| Crystal | Space group | Case | Theory | Result |
|---|---|---|---|---|
| Y2Ti2InGeO10 | P1 | at 300 K | ML-DFT-r2SCAN | isotopically pure lattice thermal conductivity 3.4 W/(m K) |
| Sr$_2$ZnZrS$_5$ | Cmc2$_1$, #36 | - | ML-r²SCAN+rVV10 | mean lattice thermal conductivity with one isotope of each element at 300 K by the Boltzmann equation in r2SCAN 1.85 W/(m K) |
| BaNa$_2$Dy$_2$S$_3$O$_4$ | Pnma, #62 | at a temperature of 300 K | ML-r²SCAN+rVV10 | isotopically pure lattice thermal conductivity 2.35 W/(m K) |
| LiCd2AlS4 | Pna21 | - | ML-DFT-r2SCAN | mean lattice thermal conductivity with one isotope of each element at 300 K by the Boltzmann equation in r2SCAN 4.8 W/(m K) |
| KMnS2 | P-1 | at 300 K | ML-DFT-r2SCAN | isotopically pure lattice thermal conductivity 2.08 W/(m K) |
| CsKSe | P4/nmm, #129 | at a temperature of 300 K | ML-r²SCAN+rVV10 | isotopically pure lattice thermal conductivity 0.88 W/(m K) |
| Cu2ZnSiO2Se2 | Fmm2 | - | ML-r²SCAN+rVV10 | mean lattice thermal conductivity with one isotope of each element at 300 K by the Boltzmann equation in r2SCAN 3.07 W/(m K) |
| CuCd2InS4 | Cm | at 300 K | ML-r²SCAN+rVV10 | isotopically pure lattice thermal conductivity 3.18 W/(m K) |
| Sb$_2$Te$_3$O$_{11}$ | P$\bar{1}$, #2 | at a temperature of 300 K | ML-r²SCAN+rVV10 | isotopically pure lattice thermal conductivity 3.7 W/(m K) |
| C$_{14}$H$_8$CuN$_8$ | Cc, #9 | at a temperature of 300 K | ML-r²SCAN+rVV10 | isotopically pure lattice thermal conductivity 1.14 W/(m K) |
| SrBr$_2$ | P$\bar{3}$m1, #164 | at a temperature of 300 K | ML-r²SCAN+U+rVV10 | isotopically pure lattice thermal conductivity 2.11 W/(m K) |
| SnAl2S4 | P21/m | at 300 K | ML-DFT-r2SCAN | isotopically pure lattice thermal conductivity 2.20 W/(m K) |
| LiCrF$_4$ | P2$_1$/c, #14 | at a temperature of 300 K | ML-r²SCAN+U | isotopically pure lattice thermal conductivity 3.9 W/(m K) |
| Pt2SnO4 | P42/mbc | at 300 K | ML-DFT-r2SCAN | isotopically pure lattice thermal conductivity 25.4 W/(m K) |
| BaSrZnPN | I4/mmm, #139 | - | ML-DFT-r2SCAN | mean lattice thermal conductivity with one isotope of each element at 300 K by the Boltzmann equation in r2SCAN 3.3 W/(m K) |
| Mg$_3$Pb$_2$O$_5$(OH)$_4$ | P31m, #157 | - | ML-r²SCAN+rVV10 | mean lattice thermal conductivity with one isotope of each element at 300 K by the Boltzmann equation in r2SCAN 9.8 W/(m K) |
| Cu$_6$P$_4$S$_9$ | P2$_1$, #4 | temperature: 300 | ML-r²SCAN+rVV10 | mean lattice thermal conductivity with one isotope of each element at 300 K by the Boltzmann equation in r2SCAN 2.45 W/(m K) |
| Mg$_2$CdTe$_3$ | Pnnm, #58 | at a temperature of 300 K | ML-r²SCAN+rVV10 | isotopically pure lattice thermal conductivity 2.54 W/(m K) |
| In$_4$Al$_2$S$_9$ | P2$_1$, #4 | at a temperature of 300 K | ML-r²SCAN+rVV10 | isotopically pure lattice thermal conductivity 1.59 W/(m K) |
| Na$_4$O(SO$_4$) | P2$_1$, #4 | - | ML-r²SCAN+rVV10 | mean lattice thermal conductivity with one isotope of each element at 300 K by the Boltzmann equation in r2SCAN 1.58 W/(m K) |
| AlGaSi2Se2 | P-3m1, #164 | temperature: 300 | ML-r²SCAN+D4 | mean lattice thermal conductivity with one isotope of each element at 300 K by the Boltzmann equation in r2SCAN 23.6 W/(m K) |
| Be$_2$SnSiP$_4$ | P222$_1$, #17 | - | ML-DFT-r2SCAN | mean lattice thermal conductivity with one isotope of each element at 300 K by the Boltzmann equation in r2SCAN 41 W/(m K) |
| Na5Ag3S4 | Pccm | at 300 K | ML-DFT-r2SCAN | isotopically pure lattice thermal conductivity 0.89 W/(m K) |
| BaCr$_2$O$_6$ | Cmcm, #63 | at a temperature of 300 K | ML-r²SCAN+U | isotopically pure lattice thermal conductivity 1.91 W/(m K) |